Estimates, from a fitted model

Each compound, then its ML-estimated volume per atom [Å³]
Cs6Tl2Sb3, 45
La2.97Er0.03CoGaS7, 22
CoFPSr, 16.6
Nb9H4Ga2STe, 14.1
TlGaMo2O6, 13.3
Rb3V2F9, 16.1
K2Ir3GeH2Se10, 24
Li2Cu3Ge4O12, 11.0
Ti2H5C3B2F9, 11.4
Tl2InAlS4, 25
Na2NiAs, 20
Na2CdH8Cr2O12, 11.0
Li2Y5B3O13, 11.6
LiMnC3O3, 12.1
Pb2SnSb0.7Ta0.3O6.5, 14.0
Na2Ca3Nb2O9, 13.8
Li2CuGe, 13.3
C2/m KAlSe2O6, 14.2
BaAs2H12Cl2O11, 11.6
Ag3PdS3Br, 21
Na3Mn6F19, 12.6
La5Cs3Br, 53
O6H16I4N2Pb, 14.1
Hf3TiFe2, 17.2
RbBe2La3O7, 13.9
BSTi2, 13.1
LiPr(TeO4)2, 13.0
I-43d Sr4Tl3, 37
Ti4Tb2O11, 11.8
Na3GdP3Pb3O15, 13.5
La3Co29Ge4B10, 11.2
Sm3TiP5, 19.9